Machine-learning estimates, not calculations

Within surrogate DFT-HSE06, the C–Sn complex (C_O–Sn_Zn) in zincite (zinc monoxide) is found to have a pairing energy for C_O× + Sn_Zn•• -> (C_O–Sn_Zn)•• (positive if bound) of 0.67 eV.
The F–S complex (F_N–S_N) in α-gallium mononitride was studied in ML-estimated DFT-HSE06, where its pairing energy for neutral pair from neutral constituents (positive if bound) equals 0.69 eV.
Sc on Al's site next to Sn on Al's site in wurtzite AlN (P63mc) was studied in ML-DFT-HSE06, where its pairing energy for Sc_Al× + Sn_Al• -> (Sc_Al–Sn_Al)• (positive if bound) equals -0.02 eV.
The Mg–Y complex (Mg_La–Y_La) in rhombohedral lanthanum aluminium oxide (R3̄c, #167) was studied in surrogate DFT-HSE06, where its pairing energy for Mg_La′ + Y_La× -> (Mg_La–Y_La)′ (positive if bound) equals 0.04 eV.
Within ML-estimated DFT-HSE06, the Ge–K complex (Ge_Al–Kᵢ) in α-aluminum(III) oxide is found to have a pairing energy for neutral pair from neutral constituents (positive if bound) of 3.67 eV.
The Be–C complex (Be_Si–C_N) in beta-trisilicon tetranitride was studied in ML-estimated DFT-HSE06, where its pairing energy for Be_Si′ + C_N• -> (Be_Si–C_N)× (positive if bound) equals 1.7 eV.
The Mg–Be complex (Mg_Sn–Beᵢ) in rutile tin(IV) oxide was studied in estimated DFT-HSE06, where its pairing energy for Mg_Sn× + Beᵢ•• -> (Mg_Sn–Beᵢ)•• (positive if bound) equals 0.91 eV.
Within ML-estimated DFT-HSE06, the C–Na complex (C_Si–Na_Si) in α-quartz silicon(IV) oxide is found to have a pairing energy for neutral pair from neutral constituents (positive if bound) of 1.89 eV.
The Sb–Ti complex (Sb_Hf–Ti_Si) in hafnon (hafnium(IV) silicate) was studied in ML-predicted DFT-HSE06, where its pairing energy for Sb_Hf′′ + Ti_Si′′ -> (Sb_Hf–Ti_Si)′′′′ (positive if bound) equals -0.43 eV.
The Na–Li complex (Na_Si–Liᵢ) in sinoite (disilicon dinitride oxide) was studied in ML-predicted DFT-HSE06, where its pairing energy for EF at the VBM (positive if bound) equals 0.19 eV.
Within estimated DFT-HSE06, the Al–vacancy complex (Al_W–v_S) in 2H-tungsten(IV) sulfide is found to have a pairing energy for EF at midgap (positive if bound) of 0.46 eV.
Within surrogate DFT-HSE06, the Ti–W complex (Ti_In–W_In) in bixbyite diindium trioxide (Ia3̄, #206) is found to have a pairing energy for Ti_In• + W_In••• -> (Ti_In–W_In)•••• (positive if bound) of -0.75 eV.
The Ga–vacancy complex (Ga_O–v_O) in monoclinic zirconium(IV) oxide (P2₁/c, #14) was studied in ML-DFT-HSE06, where its pairing energy for EF at the CBM (positive if bound) equals 0.84 eV.
Within ML-predicted DFT-HSE06, the Al–vacancy complex (Al_Hf–v_Hf) in baddeleyite-type hafnium(IV) oxide is found to have a pairing energy for neutral pair from neutral constituents (positive if bound) of 1.17 eV.
The Na–H complex (Na_Zn–Hᵢ) in cubic zinc monoselenide was studied in ML-DFT-HSE06, where its pairing energy for Na_Zn′ + Hᵢ′ -> (Na_Zn–Hᵢ)′′ (positive if bound) equals -0.25 eV.
Within ML-predicted DFT-HSE06, the Be–Fe complex (Beᵢ–Feᵢ) in 4H-carborundum is found to have a pairing energy for Beᵢ× + Feᵢ• -> (Beᵢ–Feᵢ)• (positive if bound) of 0.9 eV.